Values estimated by a neural network for materials that may not exist (not simulated directly).

1. orthorhombic barium titanate (100) on tetragonal magnesium fluoride (100): ML-r2SCAN+rVV10 interface dipole potential -1.0 eV
2. Pnma BaI2(101) on I-42d CuAlS2(110): ML-r2SCAN+rVV10 interface dipole potential -0.8 eV
3. Pnma YF3(111) on Pnma SrCaSn(100), fit 3: ML-r2SCAN+rVV10 interface dipole potential 0.4 eV
4. monoclinic niobium ditelluride (20-1) on rhombohedral alumina(0001), coincidence cell 2: ML-r2SCAN+rVV10 interface dipole potential -0.4 eV
5. I41/a CaMoO4(001) on I4/mmm Cs2HgO2(001): ML-r2SCAN+rVV10 interface dipole potential 1.4 eV
6. Pm-3m Rb3AuO(110) on Pm-3m TlBr(110): ML-r2SCAN+rVV10 interface dipole potential -2.6 eV
7. monoclinic yttrium orthosilicate (20-1) on orthorhombic germanium selenide (100): ML-r2SCAN+rVV10 interface dipole potential -1.0 eV
8. Fm-3m Cu(111) on R-3c NdAlO3(01-12), fit 3: ML-r2SCAN+rVV10 interface dipole potential 2.1 eV
9. P3121 BeF2(10-11) on Fd-3m CoCr2O4(100): ML-r2SCAN+rVV10 interface dipole potential 1.0 eV
10. Fm-3m ScS(100) on F-43m AlAs(110): ML-r2SCAN+rVV10 interface dipole potential -1.9 eV
11. cubic ruthenium aluminide (100) on cubic aluminum phosphide (110): ML-r2SCAN+rVV10 interface dipole potential -0.3 eV
12. R-3c LaAlO3(01-12) on I4/m Ba2CaWO6(001): ML-r2SCAN+rVV10 interface dipole potential 0.1 eV
13. cubic sodium fluoride (100) on hexagonal silver aluminate (10-10): ML-r2SCAN+rVV10 interface dipole potential -1.3 eV
14. hexagonal cadmium selenide (10-10) on rhombohedral bismuth ferrite (11-20): ML-r2SCAN+rVV10 interface dipole potential 0.1 eV
15. cubic cadmium telluride (110) on rhombohedral boron subphosphide (0001): ML-r2SCAN+rVV10 interface dipole potential -0.8 eV
16. orthorhombic AuSn4(010) on cubic barium selenide (100): ML-r2SCAN+rVV10 interface dipole potential 1.3 eV